These calculated values have been blurred a little, so none is exact

formula, symmetry, system, theory, remark, result
zinc-blende ZnTe, -, Al at a site normally held by Zn with a vacancy left by a missing Te atom as its nearest neighbour, approximate HSE06, the host may rearrange around Al_Zn–v_Te(-1); Al_Zn–v_Te can rearrange into a lower defect; v_Te can rearrange into a lower defect, binding energy for Al_Zn(+1) + v_Te(0) + 2 e⁻ → Al_Zn–v_Te(-1) 2.17 eV
monoclinic HfO2, P21/c, Ta_Hf-Y_Hf complex, approximate HSE06, -, pair binding energy (Ta_Hf(-1) + Y_Hf(-1) → Ta_Hf–Y_Hf(-2)) -0.42 eV
β-Ga2O3, -, Be_Ga substitutional defect with the Li_Ga substitutional defect as its nearest neighbour, approximate HSE06, -, binding energy associated with Be_Ga(0) + Li_Ga(0) → Be_Ga–Li_Ga(0) 0.49 eV
4H-SiC, -, 1NN complex of a single Si atom replacing C with C at an interstitial site, approximate HSE06, Si_C–C_i(+2) has rearranged away from the named sites, energy gain upon Si_C(0) + C_i(+2) → Si_C–C_i(+2) 3.32 eV
alpha-quartz SiO2, -, nearest-neighbor pair of a H atom at an interstitial site and Hf at a Si site, approximate HSE06, -, pair binding energy at total charge +1 0.75 eV
zinc-blende ZnSe, F-43m, nearest-neighbor pair of a N atom occupying a Se site and Li substituting for Zn, approximate HSE06, the host may rearrange around Li_Zn–N_Se(+1), association energy for Li_Zn(-1) + N_Se(-1) + 3 h⁺ → Li_Zn–N_Se(+1) 0.65 eV
wurtzite ZnO, -, nearest-neighbour pair of the O monovacancy and the S_O substitutional defect, approximate HSE06, -, charge-conserving binding energy for S_O(0) + v_O(0) → S_O–v_O(0) -0.23 eV
α-GaN, -, As atom occupying a N site next to a N_i interstitial, approximate HSE06, -, binding energy in the neutral charge state -0.06 eV
anatase (TiO2), -, F on the O site next to Mg in place of one Ti atom, approximate HSE06, the host may rearrange around F_O–Mg_Ti(+1); the host may rearrange around Mg_Ti(+2), binding energy (Fermi level at the host's own trapped hole's level) 0.08 eV
hexagonal GeO2, -, Y occupying one Ge site immediately neighbouring F substituting for O, approximate HSE06, Y_Ge can rearrange into a lower defect, pair binding energy (F_O(+1) + Y_Ge(0) → F_O–Y_Ge(+1)) 1.79 eV
diamond-cubic Ge, Fd-3m, 1NN complex of a single C atom replacing Ge with B on the Ge sublattice, approximate HSE06, -, binding energy (Fermi level at the valence band's top) -0.56 eV
cubic Y2O3, -, Al_Y-V_O pair, approximate HSE06, -, complex binding energy with E_F at the conduction band's bottom 0.64 eV